Machine-learning estimates, not calculations

crystal & functional & work of separation [J/m2] \\
\hline
R$\bar{3}$m RbLaO$_{2}$ (0001) covered by C2/c YNbO$_{4}$ (22$\bar{1}$) & ML-estimated r2SCAN+rVV10 & 0.39 \\
P63/mmc Ru(0001) on Pnma PdSi(011) & ML-estimated r2SCAN+rVV10 & 3.75 \\